Estimates for ideal, clean interfaces

According to ML-r²SCAN+rVV10, the PrPt$_2$(111)/rhombohedral indium monoselenide (0001) interface (remark: this method failed a lab check: work of separation) has an interfacial work of separation of 1.42 J/m2.
At the ML-r²SCAN+rVV10 level, Pm-3m BaSnO3(100) on P-4m2 InGaP2(100) [zincblende (110)] shows an interfacial work of separation of 1.12 J/m2.
At the ML-r²SCAN+rVV10 level, the aluminum(111)/PtGeSe(100) interface (remark: this method failed a lab check: work of separation) shows an interfacial work of separation of 1.53 J/m2.
According to ML-r²SCAN+rVV10, Pm-3m FeNi3(111) on Fm-3m Na2O(111) (remark: this method failed a lab check: work of separation) has an interfacial work of separation of 0.67 J/m2.